Estimates for ideal, clean interfaces

t-ZrO2(101)/SrMg2N2(0001) | surrogate r2SCAN+rVV10 | ideal work of separation (W_sep): 1.82 J m⁻²
LaRu2(100)/t-HfO2(100) | surrogate r2SCAN+rVV10 (remark: this method failed a lab check: work of separation) | ideal work of separation (W_sep): 1.87 J m⁻²